{"formula": "melt-quenched amorphous 52.7HfO2-23Y2O3-12.2La2O3-12.2TiO2 (mol%)", "xc": "ML-r2SCAN+rVV10", "remark": "a learned potential made the glass", "density [g/cm³]": 6.97}
{"formula": "a-Co58Fe20B22", "xc": "ML-r2SCAN", "remark": "a learned potential made the glass", "density [g/cm³]": 8.05}